Compound & Functional & Interfacial energy [J/m²] \\
\hline
CdSe(0001) with a Ni$_3$Sn$_4$ overlayer & ML-r2SCAN & 0.66 \\
Mo2C on diamond(111) & ML-r2SCAN & 3.84 \\
BP(110) with a NiSi$_2$ overlayer & ML-r2SCAN & 1.54 \\
diamond(110) with a Pd$_2$Si overlayer & ML-r2SCAN & 4.64 \\
ZnSe(001) with a V overlayer & ML-r2SCAN & 0.46 \\
InAs(110) with a TiNi$_2$Ga overlayer & ML-r2SCAN & 0.70 \\
ZnSe(110) with a PtGe overlayer & ML-r2SCAN & 1.09 \\
VSn2 on ZnTe(110) & ML-r2SCAN & 0.74 \\
Ga$_2$AsSb(001) with a TaV$_2$ overlayer & ML-r2SCAN & 0.32 \\
SiGe(110) with a HfOs overlayer & ML-r2SCAN & 1.00 \\
GaSb(110) with a NbB overlayer & ML-r2SCAN & 1.51 \\
InAs(110) with a ZrB$_2$ overlayer & ML-r2SCAN & 1.65 \\